{"formula": "HfAs2O6F2", "sg": "P-3m1", "xc": "ML-r²SCAN+rVV10 shifted to the HSE06 gap", "birefringence at 589 nm": 0.10}
{"formula": "Gd3GaTa12O36", "sg": "Cm", "xc": "ML-r²SCAN", "maximum atomic magnetic moment μ_max [μB]": 7}
{"formula": "ZnGa4Al4", "sg": "I4/mmm", "xc": "ML-r²SCAN", "rms electron group velocity at EF [×10⁵ m/s]": 14}
{"formula": "NiInRu2O8", "sg": "P-1", "xc": "ML-HSE06", "predicted Eg^SOC [eV]": 1.0}